orthorhombic Nd₂SnO₄Se [Pbcm] | ML-r2SCAN meta-GGA | high-frequency dielectric constant ε∞: 5.5
cubic Ba₂CaPuO₆ [Fm-3m] | ML-r2SCAN meta-GGA (remark: without LO-TO splitting) | highest optical phonon frequency at Γ: 730 1/cm
TiAl(101)/ScPO₄(100) (zircon structure) | ML-r²SCAN+rVV10 (remark: this method failed a lab check) | interfacial work of separation: 0.9 J/m²
monoclinic Ba₂EuAs₂ [P2₁/c] | ML-r²SCAN+rVV10 | ΔEf: -1.3 eV per atom
non-crystalline Ba-Mg-O (cation ratio Ba:Mg = 59:41) | ML-r2SCAN meta-GGA (remark: a learned potential made the glass) | εs: 16
non-crystalline silicon aluminum phosphorus magnesium oxide (Si₀.₆₅Al₀.₂₅P₀.₀₆Mg₀.₀₄O₁.₈₆₅) | ML-r²SCAN+rVV10 (remark: a learned potential made the glass) | formation energy: -3.0 eV per atom
V(110)/CaMoO₄(001) (scheelite structure) | ML-r²SCAN+rVV10 (remark: this method failed a lab check) | interfacial work of separation: 2.8 J/m²
Cs2CSeS2 [C2/m] | ML-r²SCAN+rVV10 | ΔEf: -0.8 eV per atom
CaIr2O4 [Fd-3m], (111) surface | ML-r2SCAN meta-GGA | ionization potential: 2.8 eV
I41/a CaWO4(001) on Pbam Bi2Al4O9(001) | ML-r²SCAN+rVV10 (remark: this method failed a lab check) | interfacial work of separation: 0.4 J/m²
AlAs0.375Sb0.625/AlAs on InAs(001) | ML-HSE06+SOC (remark: this method failed a lab check) | conduction band lineup (AlAs measured from AlAs₀.₃₇₅Sb₀.₆₂₅): -0.4 eV
Ni(111)/V₂C(111) (ζ-Fe2N structure) | ML-r²SCAN+rVV10 (remark: this method failed a lab check) | interfacial work of separation: 4.0 J/m²